Properties predicted by machine learning for materials that may not exist

ML-r²SCAN run on Ti2Pt4Mg3 (space group C2/m) finished: interband ε2 (2 eV) = 21.3
ML-r²SCAN run on La2Ni16Ga (space group R3m, #160) finished: interband ε2 (2 eV) = 22.9
ML-r²SCAN+rVV10 run on IrV2S6 (space group C2/m, #12) finished: interband ε2 (2 eV) = 10.8
ML-r²SCAN run on ZrNb2B2 (space group I4/mmm, #139) finished: interband ε2 (2 eV) = 21.4
ML-r²SCAN run on Ta3Al2Co3As3 (space group I4/mmm, #139) finished: interband ε2 (2 eV) = 19.5
ML-r²SCAN run on Sc8Nb7InCu2Rh14 (space group Cmmm, #65) finished: interband ε2 (2 eV) = 18.8
ML-r²SCAN run on Mg2Mn2AlIn2 (space group I4/mmm, #139) finished: interband ε2 (2 eV) = 22.4
ML-r²SCAN+rVV10 run on Ga4Sb3As (space group P3m1) finished: interband ε2 (2 eV) = 8.7
ML-r²SCAN+rVV10 run on PtZn2 (space group C2/m, #12) finished: interband ε2 (2 eV) = 14.0
ML-r²SCAN run on Mg4Zn2Al (space group R-3m, #166) finished: interband ε2 (2 eV) = 24.7
ML-r²SCAN run on MgAl5NiO4 (space group F-43m, #216) finished: interband ε2 (2 eV) = 6.09
ML-r²SCAN run on antiperovskite Co3GaN finished: interband ε2 (2 eV) = 18.9
ML-r²SCAN run on CaGa4SiHg8Ge3Pd3 (space group I4mm, #107) finished: interband ε2 (2 eV) = 24.8
ML-r²SCAN+rVV10 run on LiAuTeSe3 (space group P21/m, #11) finished: interband ε2 (2 eV) = 13.8
ML-r²SCAN run on InGaSi (space group Pnma, #62) finished: interband ε2 (2 eV) = 39.4
ML-r²SCAN run on CaYCo4Ni4 (space group C2/m, #12) finished: interband ε2 (2 eV) = 20.8